# Neural-network predictions for possibly hypothetical materials (not simulated directly)

When melt-quenched amorphous Si17.3Sc15Sr5.3O62.4 is calculated with ML-HSE06 (remark: a learned potential made the glass), the estimated Eg including tail states is 5.57 eV.